Estimates, from a fitted model

Columns: ML-estimated volume per atom [Å³/atom]; ML-estimated bulk modulus B [GPa]; ML-estimated thermal expansion coefficient [10⁻⁶/K]; ML-estimated Debye θ [kelvins]
Ce3Si2Se8Br: 26.3 47 12.8 216
Bi$_{2}$ErFO$_{4}$ [P4/mmm, #123]: 14.97 90 12.0 301
Br$_{7}$C$_{6}$O$_{6}$Ru$_{2}$Sb: 23.4 9 23.5 147
Br$_{9}$Ga$_{2}$Na$_{18}$P$_{3}$S$_{15}$: 24.3 22 32.7 227
CaGa$_{10}$S$_{18}$Sn$_{2}$: 22.9 39 9.8 269
B$_{4}$CaSe$_{7}$: 19.73 47 11.7 274
Ag$_{2}$F$_{3}$O$_{7}$P$_{2}$Sr: 13.61 59 14.1 318
H$_{5}$NS$_{10}$SmV$_{3}$: 17.96 31 15.8 266
LiSe$_{3}$TmZn: 22.8 45 14.5 234
Ag$_{2}$EuSe$_{4}$Sn: 26.2 39 13.4 158
GeO$_{4}$PbRb$_{2}$: 19.53 38 19.1 201
NdHg₂Si₂: 21.1 79 14.6 237
TiZn$_{13}$ [Fm-3c, #226]: 15.03 90 20.6 336
CaBAl2O5: 11.10 120 7.6 664
Rb2AgPO4: 17.85 38 22.9 224
Ca$_{2}$HLiO$_{9}$Si$_{3}$ [P-1, #2]: 11.48 80 11.2 577
B$_{2}$CCu$_{2}$Ho: 11.39 160 9.0 395
Na3BiSi2O7 [P63/mcm]: 13.48 67 11.9 414
Nb3Tl2TeS6: 22.3 55 12.7 206
H$_{6}$In$_{10}$K$_{2}$O$_{19}$: 11.49 110 12.6 400
FeLaMoO$_{6}$Sr: 12.74 140 10.9 412
InNb$_{2}$Tm: 20.8 110 10.1 246
CoBi2O4: 15.21 57 11.3 235
AgK$_{2}$NbO$_{4}$ [Fddd, #70]: 18.39 41 21.2 239
Zn0.48Fe2Ni0.52O4: 10.48 180 9.0 533
Br$_{3}$CaH$_{4}$O$_{2}$Rb: 19.26 17 30.3 190
B$_{2}$F$_{10}$H$_{4}$Hf$_{18}$Na: 14.45 140 10.5 286
HfNa$_{2}$Se$_{3}$: 23.8 35 21.7 217
As$_{2}$Br$_{12}$NiO$_{8}$S$_{4}$: 25.3 11 26.8 145
Ga$_{3}$B$_{4}$Pt$_{8.8}$Au$_{0.2}$: 13.15 220 10.2 246
Cr$_{2}$Ge$_{2}$O$_{15}$S$_{4}$: 13.02 36 12.6 379
B$_{4}$FeSc$_{3}$: 11.59 160 9.0 739